Estimates for ideal, clean interfaces

formula & theory & remark & work of separation W_sep [J/m2] \\
\hline
I41md TaAs(101) on Immm Nb3B4(001) & ML-estimated r2SCAN+rVV10 & - & 3.73 \\
bcc Li(111)/hexagonal WS2(0001) junction & ML-estimated r2SCAN+rVV10 & this method failed a lab check: work of separation & 1.09 \\
cubic ZnS(100)/trigonal SrMg2As2(0001) junction & ML-estimated r2SCAN+rVV10 & - & 1.05 \\
I4/m Ba2CaWO6(101) on P-3m1 TiS2(0001) & ML-estimated r2SCAN+rVV10 & - & 0.6 \\
cubic CeO2(111)/rhombohedral ZrCl2(0001) junction & ML-estimated r2SCAN+rVV10 & - & 0.31 \\
bcc Na(110)/hexagonal Zr3Al3C5(0001) junction & ML-estimated r2SCAN+rVV10 & - & 1.23 \\
corundum-type Mg4Nb2O9(0001)/α-Cr2O3(0001) junction & ML-estimated r2SCAN+rVV10 & - & 2.84 \\
hexagonal WC(10-10)/monoclinic Ba3P14(010) junction & ML-estimated r2SCAN+rVV10 & this method failed a lab check: work of separation & 1.27 \\
fcc Pt(111)/α-B6O(0001) junction & ML-estimated r2SCAN+rVV10 & this method failed a lab check: work of separation & 4.61 \\
Fm-3m NaCl(100) on I4/m Ba2CaWO6(110) & ML-estimated r2SCAN+rVV10 & - & 0.49 \\
cubic CsPbBr3(110)/zinc-blende ZnTe(110) junction & ML-estimated r2SCAN+rVV10 & - & 0.3 \\
tetragonal NbPd3(001)/monoclinic Hf2Te(100) junction & ML-estimated r2SCAN+rVV10 & - & 2.87 \\
Pm-3m TaIr3(100) on R-3m NaLuS2(10-14) & ML-estimated r2SCAN+rVV10 & this method failed a lab check: work of separation & 2.11 \\
rhombohedral Bi(0001)/rhombohedral RbYS2(0001) junction & ML-estimated r2SCAN+rVV10 & this method failed a lab check: work of separation & 0.21 \\
Fm-3m Pt(100) on Pnma PbBr2(001) & ML-estimated r2SCAN+rVV10 & this method failed a lab check: work of separation & 1.04 \\
monoclinic MoO2(10-1)/tetragonal Hf3Ge2(110) junction & ML-estimated r2SCAN+rVV10 & - & 3.86 \\
tetragonal BiOBr(001)/tetragonal Cu2CdSnS4(001) junction & ML-estimated r2SCAN+rVV10 & - & 0.35 \\
monoclinic As2Te3(100)/tetragonal LaCuOSe(101) junction & ML-estimated r2SCAN+rVV10 & - & 0.63 \\
Au(111) coating on CeO2(111) & ML-estimated r2SCAN+rVV10 & this method failed a lab check: a work of adhesion's change between two substrates & 0.67 \\
C15 LuIr2(111)/trigonal SnSe2(0001) junction & ML-estimated r2SCAN+rVV10 & this method failed a lab check: work of separation & 3.01 \\
bcc Mo(110)/hexagonal LaSeF(10-10) junction & ML-estimated r2SCAN+rVV10 & this method failed a lab check: work of separation & 0.58 \\
bcc Nb(110)/trigonal La2O3(0001) junction & ML-estimated r2SCAN+rVV10 & this method failed a lab check: work of separation & 1.59 \\
rhombohedral As(0001)/α-Pt2Si(100) junction & ML-estimated r2SCAN+rVV10 & - & 1.2 \\
hexagonal Mg(0001)/FeB-type ZrGe(010) junction & ML-estimated r2SCAN+rVV10 & - & 1.7 \\